Estimates for ideal, clean interfaces

tetragonal W$_2$B(211)/hexagonal Mg(10$\bar{1}$0) junction; estimated r2SCAN+rVV10; work of separation W$_{sep}$ 2.95 J/m^2
cementite-type Cr$_3$C(011)/cubic Ir(110) junction; estimated r2SCAN+rVV10; work of separation W$_{sep}$ 5.99 J/m^2
cubic TaN(100)/cubic RuAl(111) junction; estimated r2SCAN+rVV10; work of separation W$_{sep}$ 4.31 J/m^2
Pbcm CaNb2O4(010) on Pm-3m BaSnO3(110); estimated r2SCAN+rVV10; work of separation W$_{sep}$ 1.98 J/m^2
TiAl(101) coating on NiSi(111) (MnP type); estimated r2SCAN+rVV10 (remark: this method has passed no lab check, and failed one on pairs that react); work of separation W$_{sep}$ 3.42 J/m^2
L21 Co$_2$MnGe(111)/orthorhombic CaAg(001) junction; estimated r2SCAN+rVV10; work of separation W$_{sep}$ 2.82 J/m^2
cubic LaPd$_3$(111)/cubic SrF$_2$(111) junction; estimated r2SCAN+rVV10 (remark: this method failed a lab check: work of separation); work of separation W$_{sep}$ 0.58 J/m^2
cubic Ca(100)/cubic CaF$_2$(111) junction; estimated r2SCAN+rVV10 (remark: this method failed a lab check: work of separation); work of separation W$_{sep}$ 0.57 J/m^2
tetragonal ZrSiS(001)/cubic Nb$_3$Ge(100) junction; estimated r2SCAN+rVV10; work of separation W$_{sep}$ 2.34 J/m^2
Co2Si-type Ni$_2$Ge(101)/FeB-type TiB(101) junction; estimated r2SCAN+rVV10; work of separation W$_{sep}$ 4.27 J/m^2
orthorhombic PdSi(101)/antiperovskite Ti$_3$AlC(100) junction; estimated r2SCAN+rVV10; work of separation W$_{sep}$ 3.11 J/m^2
Fm-3m SrO(100) on P-43m Cu3VS4(110); estimated r2SCAN+rVV10; work of separation W$_{sep}$ 0.92 J/m^2
sulvanite-type Cu$_3$TaTe$_4$(100)/tetragonal InGaAs$_2$(001) [zincblende (100)] junction; estimated r2SCAN+rVV10; work of separation W$_{sep}$ 0.87 J/m^2
F-43m AlP(110) on R-3c LaAlO3(11-20); estimated r2SCAN+rVV10; work of separation W$_{sep}$ 2.34 J/m^2
cubic Rb$_2$O(110)/tetragonal SnO$_2$(100) junction; estimated r2SCAN+rVV10; work of separation W$_{sep}$ 0.97 J/m^2
cubic Li$_2$Te(110)/cubic ScNiBi(110) junction; estimated r2SCAN+rVV10; work of separation W$_{sep}$ 1.28 J/m^2